Rough figures, taken from calculations and perturbed at random

When the Mg-on-Si substitution and a single Ge atom replacing Si side by side in β-Si3N4 (P63/m) is calculated with approximate HSE06, the energy lowering upon pairing, Ge_Si(0) + Mg_Si(0) → Ge_Si–Mg_Si(0) is -0.28 eV.